Learned estimates of DFT results for materials that may not exist (not simulated directly)

ML-r2SCAN meta-GGA run on K4Pa3NbO12 in Im-3m finished: ε(0) = 29.3